Predictions of a model fitted to DFT for real and hypothetical materials (not first-principles results).

Formula, Symmetry, System, Method, Remark, Result
tetragonal LaSnOTe2(112) surface, "P4/nmm, #129", -, ML-r2SCAN meta-GGA, -, work function Φ 4.34 eV
BaTi3VO6, I4/mmm, -, ML-r2SCAN+U+rVV10, -, formation energy -2.96 eV/atom
AuZn(110)/Te2SO7(110) interface, -, -, ML-r2SCAN+rVV10 with HSE06 band edges, this method failed a lab check, n-type Schottky barrier height 2.04 eV
orthorhombic ZnAl2SiN4(010) surface, "Imma, #74", -, ML-r2SCAN meta-GGA, -, ionization energy 4.91 eV
orthorhombic CuIn3Se5, "Fdd2, #43", Se self-interstitial (Se_i), ML-HSE06 hybrid DFT, further charges may be stable, (+1/0) CTL above the VBM 0.30 eV
"non-crystalline B-Si-Co (24 at.% Si and 5 at.% Co, balance B, mass density 2.234 g cm⁻³)", -, -, ML-r2SCAN+rVV10, a learned potential made the glass, Young's modulus E 193 GPa
trigonal CoCuSb2, "P-3m1, #164", -, "ML-r2SCAN, quasi-harmonic to first order", -, r2SCAN-calculated average linear thermal expansivity at room temperature 13.5 ppm/K
SrZnO2, P4/mmm, -, ML-r2SCAN meta-GGA, -, incompressibility 119 GPa
monoclinic Ba3SrHf4N8, "Cc, #9", -, ML-r2SCAN meta-GGA, -, direction-averaged phonon thermal conductivity of the isotopically pure crystal at room temperature from the Boltzmann transport equation with r2SCAN 2.50 W m-1 K-1
monoclinic Cu2ZnSiS4, "Pc, #7", P at the Si position (P_Si), ML-r2SCAN with HSE06 band edges, further charges may be stable, (0/-1) CTL above the VBM 1.82 eV
rhombohedral Co3Se2(10-11) surface, "R32, #155", -, ML-r2SCAN meta-GGA, -, r²SCAN ΔE_ads(H) 0.14 eV
Ag(100)/ilmenite-type CaSnO3(0001) interface, -, -, ML-r2SCAN+rVV10 with HSE06 band edges, this method failed a lab check, n-type Schottky barrier height 1.57 eV
tetragonal HfO2, "P42/mnm, #136", Ni at the Hf position (Ni_Hf), ML-r2SCAN with HSE06 band edges, further charges may be stable, (0/-1) CTL above the VBM 1.19 eV
tetragonal MgNiGe, "P4/nmm, #129", -, ML-r2SCAN meta-GGA, -, bulk resistivity at room temperature 16.8 μΩ cm
cubic Ir, "Im-3m, #229", silicon dissolved at low concentration, ML-r2SCAN meta-GGA, -, solution energy referenced to the solute's elemental chemical potential -0.50 eV
HfTl2In2PtI10Br2, C2/m, -, ML-r2SCAN+rVV10, -, CBM effective mass 1.20 m0
two-layer AgAlP2Se6, -, -, ML-r2SCAN+rVV10, this method failed a lab check, ideal work of separation 0.257 J/m²
rhombohedral InBiTe3, "R3m, #160", -, ML-r2SCAN+rVV10, -, direction-averaged phonon thermal conductivity of the isotopically pure crystal at room temperature from the Boltzmann transport equation with r2SCAN 0.83 W m-1 K-1
tetragonal AgAlPbS4, "I-4, #82", -, ML-r2SCAN meta-GGA, -, hole effective mass 1.67 m0
tetragonal Nb3Ru2(001) surface, "I4/mmm, #139", -, ML-r2SCAN meta-GGA, -, E_surf 2.35 J/m²
triclinic Zr28Ag2SnBi3B40Pd6, "P1, #1", -, ML-r2SCAN meta-GGA, -, formation energy -0.86 eV/atom
"InAsP (93.75% P)/SiGe (62.5% Ge), strained to In0.3125Ga0.6875As (001)", -, -, ML-HSE06+SOC, this method failed a lab check, conduction-band offset (Si0.375Ge0.625 minus InAs0.0625P0.9375) -0.09 eV
orthorhombic Y4GaSi2Rh, "Pmm2, #25", -, ML-r2SCAN meta-GGA, -, ωp 2.57 eV
orthorhombic K3HfTh3Si3S15, "Pna21, #33", -, ML-r2SCAN+rVV10, -, CBM effective mass 7.3 m0
tetragonal Sc5Mg, "P4/mmm, #123", -, ML-DFT (PBEsol), -, formation energy 0.02 eV/atom
trigonal Sc2MnNi3, "P-3m1, #164", -, ML-r2SCAN meta-GGA, -, predicted Eg 0.00 eV
rhombohedral RbSn2(AsO4)3, "R-3c, #167", -, ML-HSE06 hybrid DFT, -, electronic dielectric constant 2.85
Yb3Sc3In12Au17, I4/mmm, -, ML-r2SCAN meta-GGA, -, ωp 4.00 eV
Cs2LiNp3O12, R-3m, -, ML-r2SCAN meta-GGA, without LO-TO splitting, highest phonon wavenumber at q = 0 (without LO–TO splitting) 836 cm⁻¹
Cs2RbTlO3, C2/m, -, ML-HSE06 hybrid DFT, -, predicted Eg 2.90 eV
tetragonal Co2RhIr, "P4mm, #99", -, ML-r2SCAN+rVV10, -, incompressibility 254 GPa
tetragonal Y4SiNi2Ge7Rh6, "P-4m2, #115", -, ML-r2SCAN meta-GGA, -, predicted Eg 0.00 eV